ML-r2SCAN with HSE06 band edges gives NbTe2/SiGe(110) (remark: this method failed a lab check) a Schottky barrier height for electrons of 0.59 eV.
ML-r2SCAN with HSE06 band edges gives Bi on AlN(10-10) (remark: this method failed a lab check) a Schottky barrier height for electrons of 2.77 eV.
ML-r2SCAN with HSE06 band edges predicts that TaNi2Ga on SiGe(110) (remark: this method failed a lab check) has a Schottky barrier height for electrons of 0.62 eV.
ML-r2SCAN with HSE06 band edges predicts that TiIr/InAlAs2(001) (remark: this method failed a lab check) has a Schottky barrier height for electrons of 0.45 eV.
ML-r2SCAN with HSE06 band edges gives YSn3 on β-Ga2O3(100) (remark: this method failed a lab check) a Schottky barrier height for electrons of 0.28 eV.
ML-r2SCAN with HSE06 band edges predicts that Ti4P3/InGaAs2(001) (remark: this method failed a lab check) has a Schottky barrier height for electrons of -0.02 eV.
ML-r2SCAN with HSE06 band edges gives Zr3Ir/ZnSe(001) (remark: this method failed a lab check) a Schottky barrier height for electrons of 0.90 eV.
ML-r2SCAN with HSE06 band edges predicts that MoN/diamond(110) (remark: this method failed a lab check) has a Schottky barrier height for electrons of 4.14 eV.